Compound & Symmetry & Functional & Remark & Result \\
\hline
film of Te$_{3}$SeO$_{8}$(001) on Si(110), fit 4 & - & ML-r2SCAN+rVV10 with HSE06 band edges & - & VBO (film relative to the substrate) -2.01 eV \\
amorphous Si$_{0.06}$As$_{0.33}$Se$_{0.61}$ & - & ML-r2SCAN+rVV10 & a learned potential made the glass & Young's modulus 14.1 GPa \\
CaGe$_{2}$CuPt$_{2}$In$_{3}$ & Amm2 & ML-r2SCAN meta-GGA & - & shear modulus μ 40.3 GPa \\
Cr3NbS8 & R-3m & ML-r2SCAN meta-GGA & - & formation enthalpy -0.88 eV per atom \\